Properties predicted by machine learning (not calculations).

With ML-r2SCAN, we obtain for Cs$_3$Al (101) (space group I4/mmm, #139) a work function of 1.80 eV.